Machine-learning estimates, not calculations

Compound  Space group  System  Theory  Remark  Result
monoclinic ZrO2  -  Mn hopping between interstitial positions, q=+1  ML-estimated r2SCAN  -  migration barrier 2.87 eV
α-BeO  -  complex of a Si-on-Be substitution and a Cd-on-Be substitution  ML-estimated HSE06  -  E_b for neutral defects (positive if bound) 0.7 eV
HfSiO4  I41/amd  S on O's site next to interstitial Fe  surrogate HSE06  -  E_b for S_O⁰ + Fe_i²⁺ -> (S_O-Fe_i)²⁺ (positive if bound) 0.71 eV
α-quartz SiO2  P3221  Ga on Si's site next to Y on Si's site  ML-predicted HSE06  -  E_b for Ga_Si⁰ + Y_Si⁺ -> (Ga_Si-Y_Si)⁺ (positive if bound) 1.43 eV
orthorhombic YF3  -  Ga hopping between interstitial positions, q=+3  estimated r2SCAN  -  migration barrier 1.63 eV
4H-SiC  P6_3mc  complex of a Ti-on-Si substitution and a Bi-on-C substitution  estimated HSE06  shallow levels aren't counted  transition level ε(0/-) measured from the VBM 2.66 eV
SnO2  P42/mnm  W migration by the interstitial mechanism, rutile, charge +2  ML-estimated HSE06  -  migration barrier 1.52 eV
zinc-blende SiGe  -  complex of K at an interstitial site and H at an interstitial site, ordered alloy  ML-predicted HSE06  -  E_b for neutral defects (positive if bound) 1.61 eV